Approximate values from a learned model for real and hypothetical materials (not calculations)

ML-r2SCAN meta-GGA run on Cs3Rb3In4H18 (P-1) finished: electron mass (along c) = 0.9 m_e
ML-r2SCAN meta-GGA run on PbHf7O16 (P1) finished: electron mass (along c) = 1.7 m_e
ML-r2SCAN meta-GGA run on RbLi2(GaH4)3 (P6222) finished: electron mass (along c) = 0.9 m_e
ML-r2SCAN meta-GGA run on LuPO4 (I41/amd) finished: electron mass (along c) = 0.5 m_e
ML-r2SCAN meta-GGA run on ThNCl (P4/nmm) finished: electron mass (along c) = 1.6 m_e
ML-r2SCAN+rVV10 run on TlNdTe2 (R-3m) finished: electron mass (along c) = 1.6 m_e
ML-r2SCAN+U run on BaMn(SeO3)2 (P-3m1) finished: electron mass (along c) = 4 m_e
ML-r2SCAN+rVV10 run on NaAg2TaSe4 (P-42m) finished: electron mass (along c) = 1.2 m_e